Estimates, from a fitted model

For each compound: ML-estimated fundamental gap [eV]; ML-estimated ΔH_f [eV/atom]; ML-estimated bulk modulus [GPa]; ML-estimated thermal conductivity [W/m·K]; ML-estimated volume per atom [Å³]
Ca2BOsO6 = 1.5 -2.49 131 3.63 11.5
Rb2GeLu4O9 = 4.8 -3.19 110 1.68 14.8
Cs0.6K1.4VAgS4 = 1.8 -1.03 19.2 0.77 28
Ag2TaCsSe4 = 2.1 -0.74 16.3 0.440 31
Cs2AgBi0.39Sb0.61Br6 = 2.1 -1.23 22.8 0.337 36
Cs9Li3Y3Ga2F27 = 9.2 -3.47 33.8 0.93 17.8
Ag2In2Ge0.5Sn0.5S6 = 2.1 -0.53 38.5 0.79 23
CdKCO3I = 4.2 -1.56 32.3 1.09 20
Sn2MnTl2S6 = 1.7 -0.57 27.5 0.71 26
Ba2.7Mg0.3CoO4 = 2.2 -2.52 80 1.35 17.8
Ti0.99Eu0.01O2 [I41/amd] = 3.3 -3.26 185 10.0 11.3
Te0.52Se0.48 = 0.9 -0.03 18.6 1.73 29
Ti0.7Zr0.3O2 = 3.5 -3.41 173 3.40 10.9
CeTm0.99Y0.01S3 = 1.3 -2.38 83 1.16 23
CsPb0.33Sn0.67I3 [Pnma] = 1.3 -1.04 14.0 0.259 46
Sn2SbSe0.39S1.61Cl3 = 1.9 -0.74 23.7 0.64 27